At the ML-r²SCAN+U level, monoclinic Pb2MnP2O9H [P2_1/m, no. 11] shows an estimated band gap of 1.61 eV.

At the ML-PBEsol level, orthorhombic Ir2MnTa4Lu2 [Imma, no. 74] shows a resistivity at 300 K of 41.4 μΩ cm.

According to ML-r2SCAN, a neutral O vacancy in Ga2ZrO3 [P4/nmm] (O-rich) has a formation energy of 4.77 eV.

According to ML-r2SCAN, rhombohedral ordered Zr1.125Hf0.875S3 [R-3, no. 148] has an estimated band gap of 0.00 eV.